Learned estimates of DFT results for known or invented materials

| Crystal | Symmetry | Case | Functional | Result |
|---|---|---|---|---|
| rhombohedral Sr3Fe4As4P2O24 | R3, #146 | - | ML-HSE06 | estimated energy gap 3.51 eV |
| hexagonal Gd-Ag-Al compound GdAg2Al3 | P6/mmm, #191 | (20-21) slab | ML-r2SCAN | E_vac − EF 4.07 eV |
| Co(0001) contact to ML PdSe2 | - | - | ML-r2SCAN+rVV10 | energy per unit area to separate the interface into unrelaxed slabs 2.96 J m⁻² |
| orthorhombic Cu3TeS2 | Imm2, #44 | Cu_Te + Te_Cu antisite pair, charge: 0 | ML-r2SCAN | site-exchange energy for two neighboring atoms 1.50 eV |